Calculated results with some random noise added

A phosphorus atom occupying a silicon site next to a vacant oxygen site in zircon-type ZrSiO4 was studied in approximate HSE06, where its binding energy (positive if they attract) (P_Si(-1) + v_O(-2) → P_Si–v_O(-3)) equals 1.66 eV.
Within approximate r2SCAN, interstitial Li diffusion in Al2O3 in R-3c (corundum, charge +1) is found to have a migration energy (within the (0 0 1) plane) of 2.87 eV.
Within approximate HSE06, interstitially diffusing He in the 0 charge state in zinc-blende ZnSe is found to have a diffusion barrier (in all three dimensions) of 0.64 eV.
Y on Zr's site next to Y on Zr's site in HfZrO4 in Pc (an ordered alloy) was studied in approximate HSE06, where its binding energy (positive if they attract) (between neutral defects) equals 0.88 eV.
Within approximate HSE06, interstitial H as a nearest neighbour of one H atom in an interstitial position in 4H-SiC is found to have a binding energy, neutral complex from neutral partners of 3.07 eV.
A single S atom replacing O adjacent to the Sn-on-Si substitution in quartz (SiO2) in P3221 was studied in approximate HSE06 (remark: S_O–Sn_Si(+3) may not be converged; S_O(+2) may not be converged; the host may rearrange around S_O(+2)), where its energy gain upon S_O(+2) + Sn_Si(0) + h⁺ → S_O–Sn_Si(+3) equals 2.78 eV.
Within approximate r2SCAN, Ti on Cu moving with a neighbouring V_Cu in fcc Cu is found to have a diffusion barrier (in all three dimensions) of 0.3 eV.
Within approximate HSE06, Nb on Zr's site next to Sr on Zr's site in m-ZrO2 is found to have a E_C − ε(-2/-3) of 0.58 eV.